Estimates for ideal, clean interfaces

- P213 PtAl(110) on Fm-3m Rh(111): ML-r2SCAN+rVV10 work of separation (WoS) 3.8 J/m²
- Ca (001)/lithium niobate-type LiTaO3 (10−10) interface: ML-r2SCAN+rVV10 (remark: this method failed a lab check: a work of adhesion's change between two substrates) interfacial cleavage energy 1.4 J/m²
- cubic LiGa (111) on monoclinic NbSb2 (20-1): ML-r2SCAN+rVV10 work of separation (WoS) 1.1 J/m²
- cubic Xe (100) on cubic Cu2O (111): ML-r2SCAN+rVV10 work of separation (WoS) 0.2 J/m²
- tetragonal Ti2N (110) on trigonal IrGe4 (0001): ML-r2SCAN+rVV10 work of separation (WoS) 4.1 J/m²
- orthorhombic SrNbO3 (010) on orthorhombic BaZnOS (010): ML-r2SCAN+rVV10 (remark: this method failed a lab check: work of separation) work of separation (WoS) 0.9 J/m²
- monoclinic In2Si2O7 (010) on rhombohedral KNdS2 (0001): ML-r2SCAN+rVV10 work of separation (WoS) 0.8 J/m²
- Sc (0001)/FeB-type TiSi (110) interface: ML-r2SCAN+rVV10 (remark: this method has passed no lab check, and failed one on pairs that react) interfacial cleavage energy 2.9 J/m²
- trigonal TiS2 (0001) on cubic BeTe (110): ML-r2SCAN+rVV10 work of separation (WoS) 0.2 J/m²
- hexagonal V2AlC (0001) on orthorhombic YCrO3 (100): ML-r2SCAN+rVV10 (remark: this method failed a lab check: work of separation) work of separation (WoS) 3.2 J/m²
- cubic Cr (100) on orthorhombic YGe3 (010): ML-r2SCAN+rVV10 work of separation (WoS) 3.1 J/m²
- orthorhombic Cu3Sn (001) on trigonal Sm2O2S (0001): ML-r2SCAN+rVV10 (remark: this method failed a lab check: work of separation) work of separation (WoS) 0.6 J/m²
- Hf (0001)/GeO2 (0001) (quartz type) interface: ML-r2SCAN+rVV10 (remark: this method failed a lab check: a work of adhesion's change between two substrates) interfacial cleavage energy 1.9 J/m²
- F-43m BeSe(110) on Cmm2 V2MoO8(010): ML-r2SCAN+rVV10 work of separation (WoS) 1 J/m²
- CuPd(110) on WSi-ended W5Si3(110) (W5Si3 structure): ML-r2SCAN+rVV10 (remark: this method has passed no lab check, and failed one on pairs that react) interfacial cleavage energy 4.3 J/m²
- orthorhombic CrB4 (101) on cubic Mo (111): ML-r2SCAN+rVV10 work of separation (WoS) 4.4 J/m²
- orthorhombic Zr2Se (010) on hexagonal Ti5Si3 (0001): ML-r2SCAN+rVV10 work of separation (WoS) 3.1 J/m²
- hexagonal SrIn2P2 (0001) on rhombohedral ZnPtF6 (01-12): ML-r2SCAN+rVV10 work of separation (WoS) 1.2 J/m²
- Fm-3m Cs2GeF6(110) on Pnma GaO2H(100): ML-r2SCAN+rVV10 work of separation (WoS) 0.4 J/m²
- Pm-3m Fe4N(110) on I4/mcm AgAuF4(100): ML-r2SCAN+rVV10 (remark: this method failed a lab check: work of separation) work of separation (WoS) 3.9 J/m²
- tetragonal Hf5Te4 (100) on rhombohedral NdAlO3 (10-14): ML-r2SCAN+rVV10 (remark: this method failed a lab check: work of separation) work of separation (WoS) 0.9 J/m²
- hexagonal Co (0001) on hexagonal VP (10-10): ML-r2SCAN+rVV10 work of separation (WoS) 3.3 J/m²
- cubic LaMg (110) on cubic Si (100): ML-r2SCAN+rVV10 (remark: this method failed a lab check: work of separation) work of separation (WoS) 3 J/m²
- cubic Fe3Al (111) on cubic Pd3Sn (110): ML-r2SCAN+rVV10 work of separation (WoS) 3.8 J/m²
- orthorhombic VB (001) on hexagonal BaAg5 (10-10): ML-r2SCAN+rVV10 work of separation (WoS) 2.1 J/m²
- tetragonal TiGa3 (001) on cubic YZn (100): ML-r2SCAN+rVV10 work of separation (WoS) 2.7 J/m²
- cubic Ba3SnO (100) on hexagonal TaB2 (0001): ML-r2SCAN+rVV10 work of separation (WoS) 2.4 J/m²
- Pm-3m YZn(100) on Pm-3n Mo3Ge(110): ML-r2SCAN+rVV10 work of separation (WoS) 4.1 J/m²
- Fm-3m Pt(111) on Fdd2 PtF4(100): ML-r2SCAN+rVV10 (remark: this method failed a lab check: work of separation) work of separation (WoS) 1.4 J/m²
- P63/mmc Mg(0001) on F-43m CdS(110): ML-r2SCAN+rVV10 (remark: this method failed a lab check: work of separation) work of separation (WoS) 1 J/m²
- hexagonal Nb4AlC3 (0001) on tetragonal AgGaSe2 (101): ML-r2SCAN+rVV10 (remark: this method failed a lab check: work of separation) work of separation (WoS) 2.5 J/m²
- cubic TmIn3 (111) on tetragonal In (110): ML-r2SCAN+rVV10 work of separation (WoS) 1.3 J/m²